ML estimates for real and hypothetical materials (not calculations):

ML-HSE06 + spin-orbit coupling gives the GaAs/AlₓGa₁₋ₓP (x = 0.8125) heterojunction, coherently strained to (110)-oriented Ge (remark: this method failed a lab check) an electron barrier from the first layer into the second of -0.11 eV.
ML-HSE06 + spin-orbit coupling predicts that the InₓAl₁₋ₓAs (x = 0.25)/CdₓMg₁₋ₓSe (x = 0.125) heterojunction, coherently strained to (001)-oriented InP (remark: this method failed a lab check) has an electron barrier from the first layer into the second of -0.10 eV.
ML-HSE06 + spin-orbit coupling gives the AlₓGa₁₋ₓN (x = 0.5)/InₓAl₁₋ₓN (x = 0.125) heterojunction, coherently strained to (0001)-oriented AlN (remark: this method failed a lab check) an electron barrier from the first layer into the second of -0.06 eV.
ML-HSE06 + spin-orbit coupling gives the Si₁₋ₓGeₓ (x = 0.0625)/Si₀.₂₈₁₂₅Ge₀.₅₉₃₇₅Sn₀.₁₂₅ heterojunction, coherently strained to (110)-oriented Si (remark: this method failed a lab check) an electron barrier from the first layer into the second of -0.16 eV.
ML-HSE06 + spin-orbit coupling predicts that the CdS₁₋ₓSeₓ (x = 0.6875)/InAs₁₋ₓSbₓ (x = 0.5) heterojunction, coherently strained to (110)-oriented InAs (remark: this method failed a lab check) has an electron barrier from the first layer into the second of 0.09 eV.
ML-HSE06 + spin-orbit coupling predicts that the Hg₀.₅₆₂₅Cd₀.₄₃₇₅S₀.₇₅Se₀.₂₅/In₀.₁₂₅Al₀.₈₇₅As₀.₆₈₇₅Sb₀.₃₁₂₅ heterojunction, coherently strained to (001)-oriented InP (remark: this method failed a lab check) has an electron barrier from the first layer into the second of 1.43 eV.
ML-HSE06 + spin-orbit coupling predicts that the InAs/HgₓMg₁₋ₓTe (x = 0.5625) heterojunction, coherently strained to (001)-oriented GaSb (remark: this method failed a lab check) has an electron barrier from the first layer into the second of 0.78 eV.
ML-HSE06 + spin-orbit coupling gives the CdSe/Hg₀.₄₃₇₅Zn₀.₅₆₂₅Se₀.₁₂₅Te₀.₈₇₅ heterojunction, coherently strained to (001)-oriented In₀.₈₇₅Al₀.₁₂₅As (remark: this method failed a lab check) an electron barrier from the first layer into the second of 0.37 eV.